monolayer ZrS3 on Pd(111); ML-r2SCAN+rVV10 with HSE06 band edges (remark: this method failed a lab check); electron barrier 0.43 eV
titanium diselenide/monolayer platinum diselenide junction; ML-r2SCAN+rVV10 with HSE06 band edges (remark: this method failed a lab check); electron barrier 1.24 eV
monolayer PdS2 on Nb2CS2; ML-r2SCAN+rVV10 with HSE06 band edges (remark: this method failed a lab check); electron barrier 1.51 eV
vanadium ditelluride/monolayer platinum ditelluride junction; ML-r2SCAN+rVV10 with HSE06 band edges (remark: this method failed a lab check); electron barrier 0.75 eV
osmium(0001)/monolayer hafnium diselenide junction; ML-r2SCAN+rVV10 with HSE06 band edges (remark: this method failed a lab check); electron barrier 0.32 eV
monolayer WS2 on IrTe2; ML-r2SCAN+rVV10 with HSE06 band edges (remark: this method failed a lab check); electron barrier 1.10 eV
zirconium ditelluride/monolayer platinum disulfide junction; ML-r2SCAN+rVV10 with HSE06 band edges (remark: this method failed a lab check); electron barrier 0.79 eV
titanium nitride (100)/monolayer molybdenum disulfide junction; ML-r2SCAN+rVV10 with HSE06 band edges (remark: this method failed a lab check); electron barrier 0.13 eV
cobalt disilicide (111)/monolayer tin monoxide junction; ML-r2SCAN+rVV10 with HSE06 band edges (remark: this method failed a lab check); electron barrier 1.58 eV
monolayer PtTe2 on ZrSiSe; ML-r2SCAN+rVV10 with HSE06 band edges (remark: this method failed a lab check); electron barrier 0.92 eV
copper(111)/monolayer zirconium nitride chloride junction; ML-r2SCAN+rVV10 with HSE06 band edges (remark: this method failed a lab check); electron barrier 0.20 eV
ruthenium dioxide (110)/monolayer lead iodide junction; ML-r2SCAN+rVV10 with HSE06 band edges (remark: this method failed a lab check); electron barrier 1.17 eV
hafnium nitride (100)/monolayer palladium diselenide junction; ML-r2SCAN+rVV10 with HSE06 band edges (remark: this method failed a lab check); electron barrier 1.00 eV
iridium oxide (110)/monolayer bismuth oxyiodide junction; ML-r2SCAN+rVV10 with HSE06 band edges (remark: this method failed a lab check); electron barrier 0.02 eV
niobium disulfide/monolayer MoSSe (S side down) junction; ML-r2SCAN+rVV10 with HSE06 band edges (remark: this method failed a lab check); electron barrier 1.55 eV
monolayer InSe on NbC(100); ML-r2SCAN+rVV10 with HSE06 band edges (remark: this method failed a lab check); electron barrier -0.02 eV
gold(110)/monolayer α-In2Se3 (tetrahedral indium down) junction; ML-r2SCAN+rVV10 with HSE06 band edges (remark: this method failed a lab check); electron barrier 0.31 eV
gold(100)/monolayer platinum ditelluride junction; ML-r2SCAN+rVV10 with HSE06 band edges (remark: this method failed a lab check); electron barrier 0.79 eV
nickel ditelluride/monolayer platinum diselenide junction; ML-r2SCAN+rVV10 with HSE06 band edges (remark: this method failed a lab check); electron barrier 0.68 eV
nickel monoaluminide (110)/monolayer antimony telluride junction; ML-r2SCAN+rVV10 with HSE06 band edges (remark: this method failed a lab check); electron barrier -0.26 eV
HfSiS/monolayer MoSSe (S side down) junction; ML-r2SCAN+rVV10 with HSE06 band edges (remark: this method failed a lab check); electron barrier 0.48 eV
copper(111)/monolayer WSi2N4 junction; ML-r2SCAN+rVV10 with HSE06 band edges (remark: this method failed a lab check); electron barrier 1.23 eV
ruthenium aluminide (110)/monolayer zirconium disulfide junction; ML-r2SCAN+rVV10 with HSE06 band edges (remark: this method failed a lab check); electron barrier 0.57 eV
bismuth(01-12)/monolayer antimony telluride junction; ML-r2SCAN+rVV10 with HSE06 band edges (remark: this method failed a lab check); electron barrier -0.15 eV